Approximate values: calculated results with some random noise added.

Next is zinc diffusing interstitially in ordered ferroelectric Hf0.5Zr0.5O2 (Pc, doubly positive), where approximate DFT-HSE06 puts the migration barrier (along [1 0 0]) at about 1.99 eV.
Here the migration barrier (in all three dimensions) for nickel diffusing interstitially in ordered zinc-blende Si0.5Ge0.5 (F-43m, net charge 0) is given by approximate DFT-HSE06 as about 0.4 eV.
Using approximate DFT-r2SCAN, we find that the migration barrier (in all three dimensions) for Zr migration by the interstitial mechanism in MgO (Fm-3m, rock-salt, charge +2, unpaired electrons: 2) (remark: In r2SCAN a form with the displaced host atom further from the guest, or the host further rearranged, lies up to 0.6 eV below the lowest compact form; If the spin changes on the way, to 0 unpaired electrons, the barrier in r2SCAN could be as low as 0.55 eV; If the spin changes on the way, to 0 unpaired electrons, the barrier in HSE06 could be as low as 0.45 eV) is about 1.6 eV.
System: potassium diffusing interstitially in α-quartz silicon(IV) oxide (P3_221, singly positive); functional: approximate DFT-r2SCAN; migration barrier (along [0 0 1]): about 0.32 eV.
Based on approximate DFT-HSE06, the migration barrier (in all three dimensions) for V(C)-mediated Ga(C) diffusion in diamond-cubic carbon (Fd-3m, doubly negative, unpaired electrons: 1) (remark: r2SCAN's barrier changed by -0.39 eV from the smaller supercell to the larger, so it may not be converged in the cell's size) is estimated at 8.33 eV.
The approximate DFT-r2SCAN result for the migration barrier (in all three dimensions) of nitrogen diffusing interstitially in columbium is 1.73 eV.
Approximate DFT-r2SCAN puts the migration barrier (along [0 0 1]) for Ti migration by the interstitial mechanism in SnO2 (P42/mnm, rutile, charge +4) (remark: The lowest form's or the saddle's largest moves, in the smaller cell and then in HSE06, add up to over 0.8 Å, so HSE06's value is less sure) at 0.4 eV.
Here the migration barrier (in all three dimensions) for germanium diffusing interstitially in bixbyite yttrium sesquioxide (Ia-3, net charge 0) is given by approximate DFT-r2SCAN as 0.6 eV.
